PbSr5Se6 (No. 12), paired Se-on-Pb and Pb-on-Se antisites, charge: 0 by ML-r²SCAN => site-exchange energy for two neighboring atoms 5.44 eV